Estimates, from a fitted model

ML-estimated highest phonon frequency [cm⁻¹]:
NiMnTb₂Se₆: 240
Eu3W(ClS2)3: 445
PdBa₂Si₃ (Fddd, no. 70): 441
LiSrP: 389
Sn₂MgTeO₆: 756
PrRbO₂: 426
RuNaC₂: 1538
ZnMo₀.₃W₀.₇O₄: 927
RbMnC2: 1594
K12YFeGe3O15: 761
K₂LiSc₀.₉₉Fe₀.₀₁F₆: 518
CuRbF₃: 485
MnBr₂O₆ (P2₁, no. 4): 903
W₂CuHf₃K₂O₁₄: 956
Ag₉Ta₃Sc₄Se₁₂S₆: 358
La2GeSeO4: 717
Sr2P2S7: 600
CoBiTe₃ (C2/c, no. 15): 213
Ir₃Co₂O₈: 712
In₂CoTe₄: 207
FeInCa₂S₅: 379
Mn₂K₁₁Sb₂Br₂₁: 216
CaP₆: 529
PtNaC₂: 2090
PrAlS3: 445
HfAuP: 338
In₀.₄₉Al₀.₅₁N: 747
KB₂Au: 1254
KS₅P: 636
LaAlH6: 1664
Fe₅SrKO₉: 788
Fe₀.₉₈As₂Ru₀.₀₂: 343